Task: estimate the ML-r2SCAN+U+rVV10 shifted to the HSE06 gap result for P₄H₈O₈Sc (space group Aea2).
Answer: n (E ∥ c, λ = 589 nm) 1.62

Task: estimate the ML-r2SCAN shifted to the HSE06 gap+SOC result for Sr(OCN)I (space group P4/mmm).
Answer: n (E ∥ c, λ = 589 nm) 1.95

Task: estimate the ML-r2SCAN shifted to the HSE06 gap result for RbK₂CuF₈ (space group Pmm2).
Answer: n (E ∥ c, λ = 589 nm) 1.70

Q: What does ML-r2SCAN shifted to the HSE06 gap give for BaAcGa₃O₇ (space group Cmm2)?
A: The n (E ∥ c, λ = 589 nm) is 1.84.

Task: estimate the ML-r2SCAN shifted to the HSE06 gap result for CaCu3O4 (space group Cmmm).
Answer: n (E ∥ c, λ = 589 nm) 1.85

Task: estimate the ML-r2SCAN shifted to the HSE06 gap result for Gd₁₀BiRu₃O₂₄ (space group C2/m).
Answer: n (E ∥ c, λ = 589 nm) 2.45

Q: What does ML-r2SCAN shifted to the HSE06 gap+SOC give for Rb₃YSb₂ (space group Pmc2₁)?
A: The n (E ∥ c, λ = 589 nm) is 3.20.

Q: What does ML-r2SCAN shifted to the HSE06 gap give for Rb4CaHgH8 (space group P-3)?
A: The n (E ∥ c, λ = 589 nm) is 1.79.

Task: estimate the ML-r2SCAN+rVV10 shifted to the HSE06 gap result for Cs2TeSe4 (space group C2).
Answer: n (E ∥ c, λ = 589 nm) 3.28

Task: estimate the ML-r2SCAN+rVV10 shifted to the HSE06 gap result for Sr₂SnS₄ (space group Ama2).
Answer: n (E ∥ c, λ = 589 nm) 2.34

Task: estimate the ML-r2SCAN shifted to the HSE06 gap result for RbAgSeF₆ (space group P3).
Answer: n (E ∥ c, λ = 589 nm) 1.56

Task: estimate the ML-r2SCAN+rVV10 shifted to the HSE06 gap result for K₂PtSe₂ (space group Immm).
Answer: n (E ∥ c, λ = 589 nm) 2.10